Learned estimates of DFT results for known or invented materials:

Compound & Theory & Remark & Result \\
\hline
BaTiO3/LaScO3 heterostructure (substrate: SrZr0.5Sn0.5O3(001)) & an ML model of a dielectric-dependent hybrid + spin-orbit coupling & this method failed a lab check & band offset CBM(LaScO3) − CBM(BaTiO3) 2.74 eV \\
KNb0.75Ta0.25O3/Pb0.5Sr0.5TiO3 heterostructure (substrate: BiAl0.25Sc0.75O3(001)) & an ML model of a dielectric-dependent hybrid + spin-orbit coupling & this method failed a lab check & band offset CBM(Sr0.5Pb0.5TiO3) − CBM(KTa0.25Nb0.75O3) 0.52 eV \\